{"formula": "monolayer PdSe2 on Al(100)", "xc": "ML-r2SCAN+rVV10", "work per unit area to rigidly separate the interface [J/m²]": 3.68}
{"formula": "IrTe2 contact to single-layer WS2", "xc": "ML-r2SCAN+rVV10", "work per unit area to rigidly separate the interface [J/m²]": 0.30}
{"formula": "Co(0001) contact to single-layer phosphorene", "xc": "ML-r2SCAN+rVV10", "work per unit area to rigidly separate the interface [J/m²]": 3.27}
{"formula": "RuO2(110) contact to single-layer α-In2Se3 (tetrahedral In down)", "xc": "ML-r2SCAN+rVV10", "work per unit area to rigidly separate the interface [J/m²]": 0.40}
{"formula": "WSi2(110) contact to single-layer ZrNCl", "xc": "ML-r2SCAN+rVV10", "work per unit area to rigidly separate the interface [J/m²]": 0.38}
{"formula": "Pt(100) contact to single-layer h-BN", "xc": "ML-r2SCAN+rVV10", "work per unit area to rigidly separate the interface [J/m²]": 0.52}
{"formula": "Pb(100) contact to single-layer MoSi2N4", "xc": "ML-r2SCAN+rVV10", "work per unit area to rigidly separate the interface [J/m²]": 0.28}
{"formula": "Bi(0001) contact to single-layer BiOCl", "xc": "ML-r2SCAN+rVV10", "work per unit area to rigidly separate the interface [J/m²]": 0.26}
{"formula": "monolayer InSe on NiSi2(110)", "xc": "ML-r2SCAN+rVV10", "work per unit area to rigidly separate the interface [J/m²]": 0.33}
{"formula": "Au(100) contact to single-layer MoSSe (S side down)", "xc": "ML-r2SCAN+rVV10", "work per unit area to rigidly separate the interface [J/m²]": 0.76}
{"formula": "Sb(0001) contact to single-layer MoTe2", "xc": "ML-r2SCAN+rVV10", "work per unit area to rigidly separate the interface [J/m²]": 0.27}
{"formula": "CoSi2(111) contact to single-layer WSe2", "xc": "ML-r2SCAN+rVV10", "work per unit area to rigidly separate the interface [J/m²]": 0.38}
{"formula": "1T-TaS2 contact to single-layer PtS2", "xc": "ML-r2SCAN+rVV10", "work per unit area to rigidly separate the interface [J/m²]": 0.28}
{"formula": "Sn(100) contact to single-layer ZrS2", "xc": "ML-r2SCAN+rVV10", "work per unit area to rigidly separate the interface [J/m²]": 0.47}
{"formula": "RhTe2 contact to single-layer MoSSe (Se side down)", "xc": "ML-r2SCAN+rVV10", "work per unit area to rigidly separate the interface [J/m²]": 0.32}
{"formula": "monolayer h-BN on NiSi2(111)", "xc": "ML-r2SCAN+rVV10", "work per unit area to rigidly separate the interface [J/m²]": 0.28}
{"formula": "Pt(111) contact to single-layer phosphorene", "xc": "ML-r2SCAN+rVV10", "work per unit area to rigidly separate the interface [J/m²]": 2.96}
{"formula": "Ga(010) contact to single-layer BiOI", "xc": "ML-r2SCAN+rVV10", "work per unit area to rigidly separate the interface [J/m²]": 0.26}
{"formula": "monolayer WSSe (Se side down) on Tl(10-10)", "xc": "ML-r2SCAN+rVV10", "work per unit area to rigidly separate the interface [J/m²]": 0.37}
{"formula": "Au(100) contact to single-layer PtSe2", "xc": "ML-r2SCAN+rVV10", "work per unit area to rigidly separate the interface [J/m²]": 0.90}
{"formula": "ZrC(100) contact to single-layer GeSe", "xc": "ML-r2SCAN+rVV10", "work per unit area to rigidly separate the interface [J/m²]": 1.03}
{"formula": "Fe(110) contact to single-layer PdS2", "xc": "ML-r2SCAN+rVV10", "work per unit area to rigidly separate the interface [J/m²]": 3.27}
{"formula": "Cd(10-10) contact to single-layer SnSe2", "xc": "ML-r2SCAN+rVV10", "work per unit area to rigidly separate the interface [J/m²]": 0.66}
{"formula": "monolayer BiOCl on Au(111)", "xc": "ML-r2SCAN+rVV10", "work per unit area to rigidly separate the interface [J/m²]": 0.38}
{"formula": "Ti(10-11) contact to single-layer Bi2Te3", "xc": "ML-r2SCAN+rVV10", "work per unit area to rigidly separate the interface [J/m²]": 4.11}
{"formula": "ZrTe2 contact to single-layer ZrS3", "xc": "ML-r2SCAN+rVV10", "work per unit area to rigidly separate the interface [J/m²]": 0.27}
{"formula": "Ag(111) contact to single-layer WSe2", "xc": "ML-r2SCAN+rVV10", "work per unit area to rigidly separate the interface [J/m²]": 0.64}
{"formula": "monolayer MoSe2 on Cd(0001)", "xc": "ML-r2SCAN+rVV10", "work per unit area to rigidly separate the interface [J/m²]": 0.47}
{"formula": "Ir(111) contact to single-layer GaTe", "xc": "ML-r2SCAN+rVV10", "work per unit area to rigidly separate the interface [J/m²]": 1.23}
{"formula": "Rh(110) contact to single-layer WSSe (S side down)", "xc": "ML-r2SCAN+rVV10", "work per unit area to rigidly separate the interface [J/m²]": 1.63}
{"formula": "VN(100) contact to single-layer PtS2", "xc": "ML-r2SCAN+rVV10", "work per unit area to rigidly separate the interface [J/m²]": 0.95}
{"formula": "monolayer SnS on Cu(110)", "xc": "ML-r2SCAN+rVV10", "work per unit area to rigidly separate the interface [J/m²]": 1.42}